Estimates from a network trained on simulations for materials that may not exist (not calculations)

Q: What does ML-r2SCAN+rVV10 give for amorphous Al0.97Y0.03Ox (remark: a learned potential made the glass)?
A: The formation energy is -3.3 eV/atom.

Q: What does ML-r2SCAN+rVV10 with HSE06 band edges give for hexagonal Nb4AlC3(0001) on top of cubic SiC2N4(100) (remark: this method failed a lab check)?
A: The Schottky barrier to the conduction band is 2.9 eV.

Task: estimate the ML-r2SCAN+rVV10 with HSE06 band edges result for tetragonal NbP(001) on top of trigonal CaZn2As2(0001) (remark: this method failed a lab check).
Answer: Schottky barrier to the conduction band 0.7 eV

Task: estimate the ML-r²SCAN result for the neutral O vacancy (V_O) in Mn2 O8 Ta1 Zr1 (Cmmm, no. 65) (O-rich regime).
Answer: E_form 2.7 eV